Surrogate-model predictions

Compound & Method & Remark & Work of separation [J/m²] \\
\hline
Ti$_5$Se$_4$(110)/Co$_2$FeAl(110) junction & ML-predicted r2SCAN+rVV10 & - & 1.99 \\
P4/mmm PdHg(101) on Fm-3m TaN(100) & ML-predicted r2SCAN+rVV10 & - & 1.96 \\
TaAs$_2$(20$\bar{1}$)/La$_2$O$_2$Te(101) junction & ML-predicted r2SCAN+rVV10 & this method failed a lab check: work of separation & 0.79 \\
Fe(111)/tetragonal GeO$_2$(110) junction & ML-predicted r2SCAN+rVV10 & this method failed a lab check: work of separation & 1.5 \\
V$_5$Si$_3$(101)/Ti$_5$Al$_2$C$_3$(0001) junction & ML-predicted r2SCAN+rVV10 & - & 4.28 \\
HoTl(111)/6H SiC(0001)A junction & ML-predicted r2SCAN+rVV10 & this method failed a lab check: work of separation & 3.54 \\
Fe(110)/rhombohedral InSe(0001) junction & ML-predicted r2SCAN+rVV10 & this method failed a lab check: work of separation & 1.09 \\
P63/mmc Sr(0001) on Pnma IrSi(101) & ML-predicted r2SCAN+rVV10 & - & 2.26 \\
SrHfO$_3$(101)/SrBi$_2$Ta$_2$O$_9$(100) junction & ML-predicted r2SCAN+rVV10 & - & 1.94 \\
Si(100)/HfSe$_2$(0001) junction & ML-predicted r2SCAN+rVV10 & - & 0.4 \\
Si$_3$Ge(210) [diamond structure (310)]/AgBr(100) junction & ML-predicted r2SCAN+rVV10 & - & 1.11 \\
Sn(101)/Ni$_3$Si(100) junction & ML-predicted r2SCAN+rVV10 & - & 3.53 \\
Nb(100)/BaSiF$_6$(11$\bar{2}$0) junction & ML-predicted r2SCAN+rVV10 & this method failed a lab check: work of separation & 0.73 \\
Mo$_2$N(001)/VN(100) junction & ML-predicted r2SCAN+rVV10 & - & 3.68 \\
BaZrO$_3$(100)/LuNiSb(110) junction & ML-predicted r2SCAN+rVV10 & - & 1.67 \\
TaSe$_3$(10$\bar{1}$)/LuPO$_4$(100) junction & ML-predicted r2SCAN+rVV10 & this method failed a lab check: work of separation & 0.26 \\